To the reader: each result here is what a machine-learned model estimates the named functional would give, not a calculation or measurement. Some random noise has been added.

If surrogate HSE06 is used for Ba on Si's site next to Sn on Si's site in diamond cubic Si (Fd-3m), the resulting complex binding energy for neutral pair from neutral constituents (> 0 is attractive) is 0.14 eV.
Next is O on Si's site next to interstitial Fe in diamond cubic Si (Fd-3m), where surrogate HSE06 puts the binding energy (positive if they attract) (between neutral defects) at about 1.7 eV.
For the attachment energy (one extra neutral interstitial joining a neutral cluster, positive if bound) of a complex of one vacancy and four Mg on adjoining lattice sites in diamond cubic Si after capturing one hydrogen atom in an interstitial position, surrogate HSE06 yields 2.9 eV.
Our surrogate HSE06 estimate of the vacancy-dopant cluster binding energy (amount by which the neutral cluster lies below all its isolated neutral parts) for the vacancy-centred InCV cluster in Ge (germanium) is 1.50 eV.
Using surrogate HSE06, we find that the pair binding energy (energy cost of separating the pair) for neutral defects for the bismuth-sodium pair (Bi_Ge–Na_i) in zinc-blende SiGe (chemically ordered alloy) is 0.48 eV.
Using surrogate HSE06, we find that the binding energy (positive if they attract) (between neutral defects) for a pair made of a Ni interstitial and a substitutional Fe atom in elemental silicon-I is about 1.9 eV.
According to surrogate HSE06, the total binding energy for the vacancy-centred AlAsV cluster in diamond-cubic germanium (Fd3̄m) (remark: all defects neutral) equals 2.30 eV.
Turning to an interstitial hydrogen atom held at a dopant-vacancy complex of composition C4V in diamond cubic Si, the surrogate HSE06 interstitial binding energy (relative to the existing neutral cluster and a distant neutral interstitial, positive if bound) amounts to 3.3 eV.
